Values estimated by a neural network for known or invented materials (not first-principles results)

crystal  space group  case  functional  E_f [eV]
Mg3Rh2Ag3  R3m, no. 160  neutral vacant Mg site, Mg-rich regime  ML-r2SCAN  1.85
Ba4AlGaBi2Au3  R-3, no. 148  neutral vacant Ga site, Ga-rich regime  ML-r2SCAN+rVV10  1.10
Na3AlInAgTe5  Fmm2, no. 42  neutral vacant In site, In-rich regime  ML-r2SCAN+rVV10  2.78
RbYS2  P63/mmc, no. 194  neutral vacant S site, S-rich regime  ML-r2SCAN  5.22